# Surrogate-model predictions for possibly hypothetical materials

the a-Sc0.7Sn0.3O1.65/4H-SiC interface was studied in ML-r²SCAN with hybrid band edges (remark: a learned potential made the glass; this method failed a lab check), where its CBM of the insulator relative to the semiconductor equals -0.27 eV.
amorphous CaZrO3 on 4H-SiC was studied in ML-r²SCAN with hybrid band edges (remark: a learned potential made the glass; this method failed a lab check), where its CBM of the insulator relative to the semiconductor equals 0.15 eV.
the a-Ta0.9La0.1O2.4/monolayer WSe2 interface was studied in ML-r²SCAN with hybrid band edges (remark: a learned potential made the glass; this method failed a lab check), where its CBM of the insulator relative to the semiconductor equals 0.45 eV.
Within ML-r²SCAN with hybrid band edges, the a-Mg0.7Hf0.3O1.3/4H-SiC interface (remark: a learned potential made the glass; this method failed a lab check) is found to have a CBM of the insulator relative to the semiconductor of 0.35 eV.
Within ML-r²SCAN with hybrid band edges, the a-In0.6Dy0.4O1.5/4H-SiC interface (remark: a learned potential made the glass; this method failed a lab check; 4f levels left out) is found to have a CBM of the insulator relative to the semiconductor of -1.69 eV.
Within ML-r²SCAN with hybrid band edges, the a-B0.8P0.2O1.7/GaN interface (remark: a learned potential made the glass; this method failed a lab check) is found to have a CBM of the insulator relative to the semiconductor of 4.79 eV.
amorphous Al0.5Sc0.5O0.33N0.78 on 4H-SiC was studied in ML-r²SCAN with hybrid band edges (remark: a learned potential made the glass; this method failed a lab check), where its CBM of the insulator relative to the semiconductor equals 0.15 eV.
the a-Tm0.6Al0.4O1.5/4H-SiC interface was studied in ML-r²SCAN with hybrid band edges (remark: a learned potential made the glass; this method failed a lab check; 4f levels left out), where its CBM of the insulator relative to the semiconductor equals 0.58 eV.
Within ML-r²SCAN with hybrid band edges, the a-Y0.6Si0.4O1.24N0.31/monolayer MoTe2 interface (remark: a learned potential made the glass; this method failed a lab check) is found to have a CBM of the insulator relative to the semiconductor of 2.41 eV.
Within ML-r²SCAN with hybrid band edges, the a-Al0.8Si0.2O1.6/Ge interface (remark: a learned potential made the glass; this method failed a lab check) is found to have a CBM of the insulator relative to the semiconductor of 3.21 eV.
the a-B0.7Ca0.3O1.35/4H-SiC interface was studied in ML-r²SCAN with hybrid band edges (remark: a learned potential made the glass; this method failed a lab check), where its CBM of the insulator relative to the semiconductor equals 1.95 eV.
amorphous Ti0.6Sn0.4O2 on SiGe was studied in ML-r²SCAN with hybrid band edges (remark: a learned potential made the glass; this method failed a lab check), where its CBM of the insulator relative to the semiconductor equals 0.39 eV.